interface between RuAl(110) and YB6(111) (calcium hexaboride structure)
functional: ML-r²SCAN+rVV10
remark: this method failed a lab check
work of interfacial separation per unit area: 2.88 J/m2

interface between RuAl(110) and Pd2Si(11−21) (Fe2P structure)
functional: ML-r²SCAN+rVV10
remark: this method failed a lab check
work of interfacial separation per unit area: 3.56 J/m2

Ni(111) on Sc-ended ScB2(11−21) (aluminium diboride structure)
functional: ML-r²SCAN+rVV10
remark: this method failed a lab check
work of interfacial separation per unit area: 3.10 J/m2

Ni(001) on Al-ended Ti2AlN(0001) (211 MAX structure)
functional: ML-r²SCAN+rVV10
remark: this method failed a lab check
work of interfacial separation per unit area: 4.66 J/m2

interface between Ti(0001) and LiGaO2(100) (β-NaFeO2 structure)
functional: ML-r²SCAN+rVV10
remark: this method failed a lab check
work of interfacial separation per unit area: 3.63 J/m2

interface between Pb(001) and ZrC(001) (rock salt structure)
functional: ML-r²SCAN+rVV10
remark: this method failed a lab check
work of interfacial separation per unit area: 1.14 J/m2

interface between Pd(001) and Ta-terminated Ta2N(0001) (ε-Fe2N structure)
functional: ML-r²SCAN+rVV10
remark: this method failed a lab check
work of interfacial separation per unit area: 5.81 J/m2

interface between CuZn(110) and IrO2(100) (rutile structure)
functional: ML-r²SCAN+rVV10
remark: this method failed a lab check
work of interfacial separation per unit area: 2.70 J/m2

interface between AgMg(110) and Co-terminated CoSi(111) (FeSi structure)
functional: ML-r²SCAN+rVV10
remark: this method failed a lab check
work of interfacial separation per unit area: 2.38 J/m2

interface between Ir(001) and BaF2(110) (fluorite structure)
functional: ML-r²SCAN+rVV10
remark: this method failed a lab check
work of interfacial separation per unit area: 0.56 J/m2

interface between Ir(111) and WSi2(001) (molybdenum disilicide structure)
functional: ML-r²SCAN+rVV10
remark: this method failed a lab check
work of interfacial separation per unit area: 4.97 J/m2

interface between Al(111) and Mo-terminated Mo3Si(001) (A15 structure)
functional: ML-r²SCAN+rVV10
remark: this method failed a lab check
work of interfacial separation per unit area: 3.30 J/m2

interface between Ag(111) and ZrSi(210) (FeB structure)
functional: ML-r²SCAN+rVV10
remark: this method failed a lab check
work of interfacial separation per unit area: 2.10 J/m2

interface between TiN(001) and Nb-terminated Nb2AlC(0001) (211 MAX structure)
functional: ML-r²SCAN+rVV10
remark: this method failed a lab check
work of interfacial separation per unit area: 2.98 J/m2

Re(0001) on SnO2(100) (rutile structure)
functional: ML-r²SCAN+rVV10
remark: this method failed a lab check
work of interfacial separation per unit area: 2.53 J/m2

interface between Zn(0001) and NbN(110) (rock salt structure)
functional: ML-r²SCAN+rVV10
remark: this method failed a lab check
work of interfacial separation per unit area: 2.22 J/m2